Crystal & Space group & Method & Result \\
\hline
neodymium oxytungstate & I41/acd & ML-DFT (r2SCAN) & ion-clamped dielectric constant 4.16 \\
MnFeSnF6 & P21/c & ML-hybrid DFT (HSE06) & ion-clamped dielectric constant 2.72 \\
SrCl2·6H2O & P321 & ML-hybrid DFT (HSE06) & ion-clamped dielectric constant 2.34 \\
RbGdO2 & Imm2 & ML-hybrid DFT (HSE06) & ion-clamped dielectric constant 3.30 \\
MgMn7Si4O16 & P321 & ML-r2SCAN+U and HSE06 & ion-clamped dielectric constant 3.22 \\
AuScO3 & Cmmm & ML-DFT (r2SCAN) & ion-clamped dielectric constant 6.29 \\
Li2S2O3 & P21/c & ML-hybrid DFT (HSE06) & ion-clamped dielectric constant 2.68 \\
NaMnCoO4 & Pnma & ML-r2SCAN+U and HSE06 & ion-clamped dielectric constant 5.92 \\
YReNSeF2 & P-1 & ML-hybrid DFT (HSE06) & ion-clamped dielectric constant 6.03 \\
Ag2Mg3(P2O7)2 & P21/c & ML-r2SCAN+U and HSE06 & ion-clamped dielectric constant 2.75 \\
Cs2LiAl3F12 & R-3m & ML-DFT (r2SCAN) & ion-clamped dielectric constant 2.05 \\
Cs2RbBr3O12 & P21/c & ML-r2SCANh & ion-clamped dielectric constant 2.35 \\
CrBrF6 & P21 & ML-r2SCAN and r2SCAN+rVV10 & ion-clamped dielectric constant 2.65 \\
Li3Cu2AgF8 & P-1 & ML-r2SCAN+U and HSE06 & ion-clamped dielectric constant 2.33 \\
KGd2NbO6 & C2/m & ML-DFT (r2SCAN) & ε∞ (r2SCAN) 3.84 \\
MgSn3Ge3Te6Se2 & Pm & ML-DFT (r2SCAN) & ε∞ (r2SCAN) 23.7 \\
AcB3O6 & C2/c & ML-DFT (r2SCAN) & ion-clamped dielectric constant 3.04 \\
ClCuInGaS4 & I-4 & ML-r2SCAN and r2SCAN+rVV10 & ion-clamped dielectric constant 6.32 \\
Li2ThP2 & P-3m1 & ML-DFT (r2SCAN) & ion-clamped dielectric constant 9.2 \\
GaS3 & C2/m & ML-r2SCAN+rVV10 and HSE06 & ion-clamped dielectric constant 5.21 \\
Sr2UO2N2 & Cccm & ML-r2SCAN and HSE06 & ion-clamped dielectric constant 5.01 \\
RbLiS & P4/nmm & ML-DFT (r2SCAN) & ε∞ (r2SCAN) 3.50 \\
PbAgF4 & I4/mcm & ML-r2SCAN and HSE06 & ion-clamped dielectric constant 3.36 \\
Ag2BaSiTeSe3 & R3 & ML-r2SCAN and r2SCAN+rVV10 & ion-clamped dielectric constant 7.03 \\